Task: estimate the ML-HSE06 result for GeInZr (R-3m).
Answer: estimated minimum direct energy gap 0.57 eV

Q: What does ML-r2SCAN+rVV10 give for LiGa5Te8 (C2)?
A: The estimated minimum direct energy gap is 0.99 eV.

Task: estimate the ML-r2SCAN+rVV10 result for C12H14Cl2N2OS (P-1).
Answer: estimated minimum direct energy gap 3.36 eV

Task: estimate the ML-HSE06 result for Cs3Rb2Nb5C5S5 (P1).
Answer: estimated minimum direct energy gap 1.20 eV